Machine-learning estimates, not calculations

CaF2, Au interstitial carrying total charge +1, fluorite-type by surrogate r2SCAN => diffusion barrier 1.25 eV
TiO2 [P42/mnm], interstitially diffusing F in the +1 charge state, rutile by ML-predicted r2SCAN => migration barrier 1.54 eV
InP [F-43m], Mo migration by the vacancy mechanism, zinc-blende, on In's site, paired with a vacancy of In, charge 0 by ML-predicted r2SCAN => migration barrier 2.09 eV
θ-Al2O3, Mo atom at an interstitial site [+1] by ML-predicted HSE06 => migration barrier 0.58 eV
3C-SiC, interstitial P in charge state +3 by ML-HSE06 => kinetic barrier to long-range diffusion 2.92 eV
litharge-type SnO, interstitial Mn atom in charge state +1 by ML-predicted HSE06 => rate-limiting migration barrier 0.55 eV
hexagonal La2O3, Pd(i) in the 0 charge state by surrogate r2SCAN => migration energy 0.68 eV
GeO2 [P42/mnm], Br migration by the interstitial mechanism, rutile, charge -1 by surrogate r2SCAN => activation energy for migration 0.52 eV
bixbyite Y2O3, B(i)^-1 by estimated r2SCAN => kinetic barrier to long-range diffusion 1.75 eV
HfSiO4, 0 state of Ti in interstitial configuration, zircon-type by surrogate HSE06 => energy barrier for diffusion (excluding formation) 0.8 eV
Si2N2O, interstitial Fe [+1], orthorhombic by ML-estimated HSE06 => energy barrier for diffusion (excluding formation) 0.45 eV
C54 TiSi2, vacancy-mediated O_Ti (V_Ti partner) by surrogate r2SCAN => rate-limiting migration barrier 4.35 eV